Estimated by a model fitted to DFT

At the ML-r2SCAN+rVV10 level, Pnma LaAsTe(001) covered by Pnnm RuAs$_2$(010) shows a work of separation per unit area of 0.97 J m-2.
At the ML-r2SCAN+rVV10 level, Fd$\bar{3}$m LaNi$_2$(111) covered by Fm$\bar{3}$m Rh$_2$P(111) shows a work of separation per unit area of 2.79 J m-2.
According to ML-r2SCAN+rVV10, I4/mmm Pt2Si(112) on Pm-3m ThRh3(110) has a work of separation per unit area of 4.34 J m-2.
According to ML-r2SCAN+rVV10, Fm$\bar{3}$m HfO$_2$(110) covered by Pm$\bar{3}$m NdZn(111) (remark: this method failed a lab check: work of separation) has a work of separation per unit area of 1.59 J m-2.
According to ML-r2SCAN+rVV10, P2$_1$/c HfO$_2$(10$\bar{1}$) covered by P$\bar{3}$m1 CaMg$_2$N$_2$(10$\bar{1}$1) has a work of separation per unit area of 1.68 J m-2.
At the ML-r2SCAN+rVV10 level, I$\bar{4}$2d CuInS$_2$(101) covered by Fd$\bar{3}$m Ge(110) shows a work of separation per unit area of 1.25 J m-2.
At the ML-r2SCAN+rVV10 level, P63/mcm Zr5Ge3(10-10) on Pm-3m MgPd(110) shows a work of separation per unit area of 3.01 J m-2.
At the ML-r2SCAN+rVV10 level, Pm-3m LaPd3(110) on I4/m Nb5Se4(100) shows a work of separation per unit area of 1.33 J m-2.
At the ML-r2SCAN+rVV10 level, Fd$\bar{3}$m Si(110) covered by Fm$\bar{3}$m Cu(111) (remark: this method failed a lab check: work of separation) shows a work of separation per unit area of 2.88 J m-2.
At the ML-r2SCAN+rVV10 level, Pm-3m ScF3(100) on P4/nmm NdOCl(001) shows a work of separation per unit area of 0.78 J m-2.
At the ML-r2SCAN+rVV10 level, P6$_3$/mmc NiSb(10$\bar{1}$1) covered by Im$\bar{3}$m V(110) shows a work of separation per unit area of 3.68 J m-2.
According to ML-r2SCAN+rVV10, Fd$\bar{3}$m LuRh$_2$(100) covered by Im$\bar{3}$m W(110) has a work of separation per unit area of 4.72 J m-2.
According to ML-r2SCAN+rVV10, Pm$\bar{3}$m NdZn(111) covered by P4$_2$/mnm CoGa$_3$(001) has a work of separation per unit area of 2.75 J m-2.
At the ML-r2SCAN+rVV10 level, Pa$\bar{3}$ RuTe$_2$(110) covered by Pm$\bar{3}$m CoAl(110) (remark: this method failed a lab check: work of separation) shows a work of separation per unit area of 1.85 J m-2.
According to ML-r2SCAN+rVV10, Fm$\bar{3}$m Al(100) covered by P6$_3$/mmc Tc(0001) has a work of separation per unit area of 4.23 J m-2.
At the ML-r2SCAN+rVV10 level, CuZn(110) on top of YTaO$_4$(010) (M′-fergusonite structure) (remark: this method failed a lab check: a work of adhesion's change between two substrates) shows an interface separation energy of 0.53 J m-2.